* film of RbTbS2(10-14) on GeSb2Te4(0001), lattice match 2: ML-r²SCAN+rVV10 with HSE06 band edges (remark: 4f levels left out) conduction offset (film less substrate) 2.14 eV
* film of AgInSe2(110) on SrCN2(01-12): ML-r²SCAN+rVV10 with HSE06 band edges conduction offset (film less substrate) -2.58 eV
* P4/nmm PbClF(001) on I4/m Ba2CaWO6(110): ML-r²SCAN+rVV10 with HSE06 band edges conduction offset (film less substrate) -0.32 eV
* film of Bi2Ti4O11(201) on CuAlS2(110): ML-r²SCAN+rVV10 with HSE06 band edges conduction offset (film less substrate) -1.71 eV
* film of ZnSnAs2(101) on Sr2Ge(100): ML-r²SCAN+rVV10 with HSE06 band edges conduction offset (film less substrate) -0.34 eV
* film of CaNb2O6(010) on Sr2NI(10-14): ML-r²SCAN+rVV10 with HSE06 band edges conduction offset (film less substrate) -0.81 eV
* F-43m SiC(100) on P4mm PbTiO3(210): ML-r²SCAN+rVV10 with HSE06 band edges conduction offset (film less substrate) 0.34 eV
* film of Ge4As2Te7(0001) on MgBe2N2(0001), lattice match 2: ML-r²SCAN+rVV10 with HSE06 band edges conduction offset (film less substrate) -4.35 eV
* film of Ba2TiSi2O8(100) on Ca3AsN(100): ML-r²SCAN+rVV10 with HSE06 band edges conduction offset (film less substrate) -0.38 eV
* film of Na2S(111) on KI(100): ML-r²SCAN+rVV10 with HSE06 band edges conduction offset (film less substrate) -0.35 eV
* film of RbTmS2(10-14) on Si(100), lattice match 3: ML-r²SCAN+rVV10 with HSE06 band edges (remark: 4f levels left out) conduction offset (film less substrate) 0.25 eV
* film of LiZnP(110) on KCl(110): ML-r²SCAN+rVV10 with HSE06 band edges conduction offset (film less substrate) -0.63 eV